Please note that all values here are machine-learned estimates of the indicated method's results, not actual calculations or measurements. Some random noise has been added.

For the C2Bi2V complex in diamond-cubic Ge (Fd-3m) (remark: all defects neutral), the ML-HSE06 cumulative binding energy is about 3.4 eV.
[ML-r²SCAN] The segregation energy for a single Ag interstitial at the In/Si(110) interface (remark: an idealized interface) is -2.6 eV.
The entry for gold in an interstitial position neighboring bismuth replacing oxygen in zircon-type ZrSiO4 records the ML-HSE06 binding energy (positive if they attract) (between neutral defects) as 1.7 eV.
If ML-r²SCAN is used for the Co(0001)/VB(111) interface with 7.2 H atoms per square nanometre (remark: not checked against measurements), the resulting relaxed work of separation (cost per unit area of detaching the film, with the impurity on the more favourable face) is 4.4 J/m².
The ML-r²SCAN number for the relaxed separation work of a layer of Co(0001) on a substrate of rutile-structured TiO2(101) with O at a coverage of 0.27 ML sandwiched between them (remark: not checked against measurements) is about 0.61 J/m².
This section concerns the complex formed by substitutional antimony on the scandium site and an oxygen-site vacancy (Sb_Sc–V_O) in cubic Sc2O3 (Ia-3), whose E_b (positive means attraction) for neutral pair from neutral constituents in ML-HSE06 is 1.5 eV.
This section concerns an interstitial Sc atom at the boundary between SiGe(110) and a film of WSi2 (MoSi2 type) (remark: an idealized interface), whose segregation energy (dopant energy at the best interface site minus that inside the semiconductor) in ML-r²SCAN is -2.42 eV.
For reference, the ML-r2SCAN+rVV10 relaxed work of separation (cost per unit area of detaching the film, with the impurity on the more favourable face) for the interface between RuAl(110) and CaF2(110) containing 1.2e15 atoms/cm² of H (remark: this method failed a lab check: a work of adhesion's change between two substrates) is 0.6 J/m².
For an overlayer of Ni(111) on MgGa2O4(001) with 11.6 atoms of F per square nanometre at the buried interface (remark: not checked against measurements), the impurity-modified work of separation at the ML-r²SCAN level of theory is 0.43 J/m².
In the ML-r²SCAN description of RuO2(110) coated with Ir(111), with B at 0.58 monolayer coverage at the boundary (remark: not checked against measurements), the relaxed separation work is 3.1 J/m².
For the segregation energy (negative when the best interface site is more stable than a site inside the semiconductor) for an interstitial Al atom placed at the Ta5Si3 (relaxed from COD 1528331)-on-SiGe(100) interface (remark: an idealized interface), the ML-r²SCAN value is -3.5 eV.
The value we adopt for the ML-r²SCAN minimum segregation energy (interface minus semiconductor interior, at the most favourable site) of the Cd/Si(110) heterointerface hosting an extra Cr atom between lattice sites (remark: an idealized interface) is -0.8 eV.
We report the ML-r²SCAN solute segregation energy (energy with the dopant at its preferred interface site less that with it in the semiconductor) for an extra Na atom between lattice sites at the plane of contact between La and Si(110) (remark: an idealized interface) as -0.7 eV.
The entry for an interface between Ta0.7La0.3O2.2 and Si(100) containing S substituting for Si (remark: an idealized interface; a learned potential made the glass) records the ML-r²SCAN bulk-to-interface transfer energy (dopant energy at the best interface site minus that in the semiconductor) as -1.35 eV.
This section concerns the As_S substitutional defect paired with Sb substituting for S at nearest-neighbour distance in monolayer WS2 (remark: all defects neutral), whose defect-defect binding energy in ML-HSE06 is 0.8 eV.
If ML-r2SCAN+rVV10 is used for the Nb(110)/Si-terminated La2SiO5(010) interface after the addition of 7.3 Cl atoms per square nanometre (remark: this method failed a lab check: a work of adhesion's change between two substrates), the resulting relaxed film-substrate work of separation is 0.4 J/m².
If ML-r²SCAN is used for a substitutional Sb atom at the junction of ScRh3 and Si(100) (remark: an idealized interface), the resulting energy of segregation (dopant at the optimal interface site minus dopant in the semiconductor) is -0.6 eV.
With the ML-r2SCAN+rVV10 functional, the separation energy per unit area (after relaxation, impurity kept on the side that minimizes the energy) for the Sn(100)/NbN(001) interface after the addition of 12.4 atoms of S per square nanometre (remark: this method has passed no lab check, and failed one on pairs that react) works out to 0.29 J/m².
